# Machine-learning estimates for possibly hypothetical materials

Crystal & Symmetry & Case & Theory & Remark & Result \\
\hline
B4SiAl12 & Im-3m & - & ML-r²SCAN & - & bulk modulus 111 GPa \\
IrCr$_{3}$Zn$_{2}$S$_{8}$(111) slab & P4$_{3}$32, #212 & - & ML-r²SCAN & - & ionization energy 4.99 eV \\
NaAsTe$_{2}$(001) slab & C2, #5 & from the bulk band edges & ML-HSE & - & ionization energy 4.73 eV \\
Ga$_{7}$ScN$_{8}$ & Cm, #8 & Fe at an interstitial site (Fe$_\text{i}$), in the growth that favours it most & ML-r²SCAN with HSE06 band edges & further charges may be stable & formation energy with Fermi level in mid gap 3.73 eV \\
VPt3 on Ga2AsSb(001) & - & - & ML-r²SCAN & - & interface energy 0.26 J/m² \\
Mn & I$\bar{4}$3m, #217 & dilute solid solution of copper & ML-r²SCAN & - & heat of solution from its element -0.11 eV \\
YGe(001) (Cmcm) contact on CaGeN$_{2}$(101) (I$\bar{4}$2d) & - & - & ML-r²SCAN+rVV10 with HSE06 band edges & this method failed a lab check & electron barrier 1.83 eV \\
In$_{0.3125}$Ga$_{0.6875}$As$_{0.1875}$P$_{0.8125}$–In$_{0.4375}$Al$_{0.5625}$As$_{0.5}$P$_{0.5}$ heterointerface on a (001) GaAs substrate & - & - & ML-HSE06 + spin-orbit coupling & this method failed a lab check & hole barrier from the first layer into the second 0.11 eV \\